Rough figures, taken from calculations and perturbed at random

wurtzite GaN in P63mc, Sc on Ga's site next to Sn on Ga's site by approximate DFT-HSE06 => binding energy (positive means attraction) for (Sc_{Ga}-Sn_{Ga})• from Sc_{Ga}× + Sn_{Ga}• -0.01 eV
baddeleyite-type hafnia, Y_{Hf}–W_{Hf} center by approximate DFT-HSE06 => binding energy (positive means attraction) for (W_{Hf}-Y_{Hf})× from W_{Hf}• + Y_{Hf}′ 0.34 eV